Task: estimate the ML-DFT (r2SCAN) result for Rh2Sn3ZnMg3Hf6 [P6_3/mmc].
Answer: shear modulus μ 58 GPa